Estimated by a model fitted to DFT

1. diamond cubic Si, substitutional Pt on the Si site directly beside the Cl interstitial: surrogate HSE06 (remark: shallow levels aren't counted) 0/-1 level relative to the VBM 0.93 eV